Calculated results with some random noise added

1. monoclinic hafnium oxide (P21/c, monoclinic), Al_Hf-In_Hf complex: approximate HSE06 complex binding energy ((Al_Hf-In_Hf)′′ formed from Al_Hf′ + In_Hf′, > 0 is attractive) 0.3 eV